Predictions of a model fitted to DFT for real and hypothetical materials:

With ML-r2SCAN+rVV10, we obtain for the Hf (0001)/PtTe2 monolayer contact an ideal work of separation (unrelaxed) of 2.0 J/m².
Calculations on In0.625Al0.375As/In0.5625Al0.4375As on In0.375Al0.625As(001) with ML-HSE06 + spin-orbit coupling (remark: this method failed a lab check) yield a valence band offset Ev(first layer) − Ev(second layer) of 0.1 eV.
Calculations on the AlGaSb2 (001)/NiBi2 interface with ML-r2SCAN meta-GGA yield an interfacial energy γ of 0.5 J/m².
With ML-r2SCAN+rVV10, we obtain for a-Se-Hf (37 at.% Hf, balance Se) (remark: a learned potential made the glass) a modulus of elasticity of 58 GPa.
Calculations on the (110) surface of HfZrGe2 (Pmc21) with ML-r2SCAN meta-GGA yield a surface energy σ of 1.5 J/m².
With ML-r2SCAN meta-GGA, we obtain for NbPO5 (110) (C2) a surface energy σ of 0.8 J/m².
With ML-r2SCAN+rVV10, we obtain for ordered Cd0.8Zn0.2S (R3m) (remark: without LO-TO splitting) an ω_max(Γ) of 322 1/cm.
Calculations on AlAs0.1875Sb0.8125/In0.125Ga0.875As0.0625Sb0.9375 on GaSb(001) with ML-HSE06 + spin-orbit coupling (remark: this method failed a lab check) yield a valence band offset Ev(first layer) − Ev(second layer) of -0.5 eV.
With an ML model of the study of a defect (r2SCAN, against HSE06's band edges), we obtain for Al substituting for Si (Al(Si)) in Ac3Si6N11 (Pmmn) (remark: further charges may be stable) a defect formation energy for a midgap Fermi level, minimized over the allowed atomic chemical potentials of 0.3 eV.
With ML-r2SCAN meta-GGA, we obtain for Zr6V9InW2 (I-42m) a ħω_p of 1.8 eV.
With ML-r2SCAN meta-GGA, we obtain for PbGa2Cd4 (I4/mmm) a bulk modulus of 51 GPa.
Calculations on Sr6Ca2Ti5Sn15Te32 (001) (P4/mmm) with ML-r2SCAN+rVV10 yield a work function of 4.6 eV.